Calculated results with some random noise added

compound; symmetry; case; theory; remark; result
HfZrO4; Pc; Al on Zr's site next to C on O's site, an ordered alloy; approximate HSE06 hybrid DFT; "the host may rearrange around Al_Zr–C_O(+5); Al_Zr–C_O(+5) may not be converged; the host may rearrange around C_O(+6); C_O(+6) may not be converged"; binding energy of the complex for Al_Zr (q = -1) + C_O (q = +6) ⇌ (Al_Zr-C_O) (q = +5) (positive means attraction) 2.3 eV
monoclinic ZrO2; P21/c; Nb on Zr's site next to Si on Zr's site; approximate HSE06 hybrid DFT; -; (0/−) charge transition level above the VBM 4.2 eV
magnesium monoxide (MgO); Fm-3m; chromium hopping between interstitial positions, rock-salt, 3+ charge state, unpaired electrons: 3; approximate r2SCAN meta-GGA; "1 of the search's elastic bands or relaxations gave no result, which could hide a lower path; In r2SCAN a form with the displaced host atom further from the guest, or the host further rearranged, lies up to 0.8 eV below the lowest compact form"; migration barrier for 3D diffusion 1.46 eV
β-gallium sesquioxide; -; oxygen vacancy defect next to sulfur on the oxygen site; approximate HSE06 hybrid DFT; -; binding energy of the complex for S_O (q = +2) + Vac_O (q = +2) ⇌ (S_O-Vac_O) (q = +4) (positive means attraction) -0.59 eV
Y3Al5O12; Ia-3d; Co migration by the interstitial mechanism, garnet, charge 0, unpaired electrons: 1; approximate HSE06 hybrid DFT; -; migration barrier for 3D diffusion 0.66 eV
carbon (C); Fd-3m; substitutional sulfur next to substitutional nitrogen; approximate HSE06 hybrid DFT; "N_C–S_C(-1) has rearranged away from the named sites; N_C–S_C(-2) has rearranged away from the named sites; at or just beyond a band edge in HSE06"; (−/2−) charge transition level above the VBM 5.81 eV
4H-SiC; P63mc; B on C's site next to Sc on Si's site; approximate HSE06 hybrid DFT; "B_C–Sc_Si(+3) can rearrange into a lower defect; B_C–Sc_Si(+3) has rearranged away from the named sites; B_C–Sc_Si can rearrange into a lower defect"; (3+/0) charge transition level above the VBM 0.3 eV
diamond cubic elemental silicon; Fd-3m; substitutional indium next to substitutional arsenic; approximate HSE06 hybrid DFT; -; binding energy of the complex for As_Si (q = +1) + In_Si (q = -1) ⇌ (As_Si-In_Si) (q = 0) (positive means attraction) 1.08 eV